ML-r2SCAN meta-GGA gives NiTi2Zr [P4/mmm] a ħω_p (intraband, unscreened) of 3.66 eV.

ML-r2SCAN meta-GGA predicts that Co3SiTm2 [Pbcn] has a ħω_p (intraband, unscreened) of 2.20 eV.

ML-r2SCAN meta-GGA predicts that Hf5ScZr2 [Fmm2] has a ħω_p (intraband, unscreened) of 3.56 eV.

ML-r2SCAN meta-GGA predicts that Au6Ca2Ir [P-3m1] has a ħω_p (intraband, unscreened) of 4.22 eV.

ML-r2SCAN+rVV10 gives NbO14Pd21Se [P-6m2] a ħω_p (intraband, unscreened) of 1.88 eV.

ML-r2SCAN meta-GGA gives CaPdCu2 [Pnma] a ħω_p (intraband, unscreened) of 4.01 eV.

ML-r2SCAN meta-GGA predicts that CrHf2Pd2 [Immm] has a ħω_p (intraband, unscreened) of 3.21 eV.

ML-r2SCAN meta-GGA predicts that Eu3F4S2 [I4/mmm] has a ħω_p (intraband, unscreened) of 0.99 eV.

ML-r2SCAN meta-GGA gives Al4HfNbZr2 [P2/m] a ħω_p (intraband, unscreened) of 4.40 eV.

ML-r2SCAN meta-GGA gives CuHo2IrPt [P4/mmm] a ħω_p (intraband, unscreened) of 4.28 eV.

ML-r2SCAN meta-GGA gives Ag2Ga5Pt9V12 [I4/mcm] a ħω_p (intraband, unscreened) of 2.23 eV.

ML-r2SCAN meta-GGA predicts that CaV3CrIn4Sn [P-4m2] has a ħω_p (intraband, unscreened) of 2.47 eV.